Surrogate-model predictions for known or invented materials

ML-r2SCAN predicts that the neutral Sc vacancy (V$_{Sc}$) in Sc-Rh-Hg compound Sc$_9$Rh$_{12}$Hg$_5$ [Cmmm, #65] (Sc-rich) has a formation energy of 3.54 eV.
ML-r2SCAN gives the neutral Y vacancy (V$_{Y}$) in Y$_6$RuSb$_2$ (yttrium ruthenium antimonide) [P$\bar{6}$2m, #189] (Y-rich) a formation energy of 1.59 eV.
ML-r2SCAN gives the neutral O vacancy (Vac$_{O}$) in Al1 Co1 Mg1 O6 V1 [Pnma, #62] (O-rich) a formation energy of 4.86 eV.
ML-r2SCAN gives the neutral Ir vacancy (V$_{Ir}$) in IrSnAs (iridium tin arsenide) [Pmn2$_1$, #31] (Ir-rich) a formation energy of 2.32 eV.
ML-r2SCAN predicts that a neutral Mn vacancy in Mg5MnSe6 [C2/m] (Mn-rich) has a formation energy of 2.60 eV.
ML-r2SCAN predicts that the neutral C vacancy (V$_{C}$) in C$_{18}$H$_{20}$ [P2$_1$/c, #14] (C-rich) has a formation energy of 0.23 eV.
ML-r2SCAN+rVV10 predicts that the neutral Sc vacancy (V$_{Sc}$) in C1 S4 Sc8 Se3 [R$\bar{3}$m, #166] (Sc-rich) has a formation energy of 1.69 eV.
ML-r2SCAN gives the neutral Nb vacancy (V$_{Nb}$) in Ir12 Nb2 Os2 Ta2 Ti1 [C2/m, #12] (Nb-rich) a formation energy of 4.07 eV.
ML-r2SCAN gives the neutral O vacancy (V$_{O}$) in IrTaO$_5$ (iridium tantalum oxide) [Pmma, #51] (O-rich) a formation energy of 2.07 eV.
ML-r2SCAN gives the neutral N vacancy (V$_{N}$) in Ge2 Hf4 Li14 N13 Y2 [Imm2, #44] (N-rich) a formation energy of 3.44 eV.
ML-r2SCAN predicts that a neutral N vacancy in MgAlTeN [Pca21] (N-rich) has a formation energy of 4.79 eV.
ML-r2SCAN predicts that a neutral Cu vacancy in Cu12Ag6IrAu [Cmc21] (Cu-rich) has a formation energy of 0.60 eV.